## ScYAu2Bi4 (space group P4mm)
ML-r2SCAN+rVV10 results
cohesive energy with spin-orbit coupling: 3.52 eV/atom

## KHoSiS4 (space group P1)
ML-r2SCAN+rVV10 and HSE06 results
largest longitudinal g: 76 mV m/N